Estimates, from a fitted model

For each compound: ML-estimated formation enthalpy [eV atom⁻¹]; ML-estimated bulk modulus B [gigapascals]; ML-estimated volume per atom [Å³/atom]; ML-estimated room-temperature thermal conductivity [W/mK]
Na$_{2}$Te$_{2}$Au: -0.63 22.3 28.8 0.70
Rb$_{5}$Sb$_{4}$: -0.50 14.4 42.8 0.61
Zr0.94Dy0.06Br3.1: -1.65 15.8 31.8 0.87
Fe$_{2}$SbF$_{9}$: -2.42 32.4 13.62 2.05
SrMn$_{2}$: 0.09 45.3 22.9 3.36
Immm Ir$_{2}$Pd: 0.04 292 14.23 105
Cs$_{2}$KCeAsCl$_{9}$: -2.03 14.6 32.3 0.437
Eu3TlCl10: -2.25 30.4 26.3 0.98